These calculated values have been blurred a little, so none is exact

approximate HSE06 run on hexagonal La2O3 (P-3m1), Zr_La substitutional defect with Al occupying one La site as its nearest neighbour (remark: the host may rearrange around Al_La–Zr_La(+2)) finished: transition level for +2/+1 relative to the VBM = -0.05 eV